Neural-network predictions for materials that may not exist (not simulated directly)

ML-r2SCAN + SOC run on Ca₅Zn₅As₃P₂F₅ (space group No. 4) finished: valence-band spin splitting Δ_v = 0.05 meV
ML-r2SCAN + SOC run on zinc zirconium titanium oxide Zn₄ZrTiO₈ (space group No. 12) finished: valence-band spin splitting Δ_v = 0.00 meV
ML-r2SCAN + SOC run on C13H10O5 (space group P-1) finished: valence-band spin splitting Δ_v = 0.00 meV
ML-r2SCAN + SOC run on Ba₃TeS₂ (space group No. 71) finished: valence-band spin splitting Δ_v = 0.00 meV
ML-r2SCAN + SOC run on LaAl(TaO4)2 (space group C2/m) finished: valence-band spin splitting Δ_v = 0.00 meV
ML-r2SCAN + SOC run on Pb₂GeS₈O₂₈ (space group No. 14) finished: valence-band spin splitting Δ_v = 0.00 meV
ML-r2SCAN + SOC run on Rb3KAg2P2 (space group Pm) finished: valence-band spin splitting Δ_v = 0.11 meV
ML-r2SCAN + SOC run on rhodium tin bromide RhSnBr (space group No. 12) finished: valence-band spin splitting Δ_v = 0.00 meV
ML-r2SCAN + SOC run on C₁₈H₁₈FFeN (space group No. 2) finished: valence-band spin splitting Δ_v = 0.00 meV
ML-r2SCAN + SOC run on Na4NpC5 (space group I4) finished: valence-band spin splitting Δ_v = 3.91 meV
ML-r2SCAN + SOC run on Na4LaTbGd2O8 (space group P21) finished: valence-band spin splitting Δ_v = 1.30 meV
ML-r2SCAN + SOC run on ZrZn₄Si₂O₁₀ (space group No. 2) finished: valence-band spin splitting Δ_v = 0.00 meV
ML-r2SCAN + SOC run on SrY4H3AuS6 (space group P-1) finished: valence-band spin splitting Δ_v = 0.00 meV
ML-r2SCAN + SOC run on AgS₂BiO₈ (space group No. 12) finished: valence-band spin splitting Δ_v = 0.00 meV
ML-r2SCAN + SOC run on scheelite-type NdTaO₄ finished: valence-band spin splitting Δ_v = 0.00 meV
ML-r2SCAN + SOC run on CuCrO4 (space group I-4) finished: valence-band spin splitting Δ_v = 0.28 meV
ML-r2SCAN + SOC run on potassium sodium zirconium sulfide K₃NaZr₃S₈ (space group No. 166) finished: valence-band spin splitting Δ_v = 0.00 meV
ML-r2SCAN + SOC run on Al₅Sb₃₅As₈C₂₄ (space group No. 82) finished: valence-band spin splitting Δ_v = 0.26 meV
ML-r2SCAN + SOC run on rubidium aluminum indium hydride Rb₂AlInH₄ (space group No. 1) finished: valence-band spin splitting Δ_v = 1.73 meV
ML-r2SCAN + SOC run on ZrBi₄Sb₈O₂₀ (space group No. 26) finished: valence-band spin splitting Δ_v = 0.34 meV
ML-r2SCAN + SOC run on silver tantalum sulfide Ag₇TaS₆ (space group No. 8) finished: valence-band spin splitting Δ_v = 18.66 meV
ML-r2SCAN + SOC run on barium molybdenum tungsten oxide Ba₄Mo₂WO₁₂ (space group No. 160) finished: valence-band spin splitting Δ_v = 0.12 meV
ML-r2SCAN + SOC run on BaAu₂GeSe₃Te (space group No. 1) finished: valence-band spin splitting Δ_v = 36.96 meV
ML-r2SCAN + SOC run on cesium lithium silver antimonide CsLiAgSb (space group No. 11) finished: valence-band spin splitting Δ_v = 0.00 meV